Machine-learning estimates, not calculations

| Crystal | System | Theory | Migration barrier [eV] |
|---|---|---|---|
| monoclinic hafnium(IV) oxide | B interstitial migration, singly negative | ML-r²SCAN | 1.8 |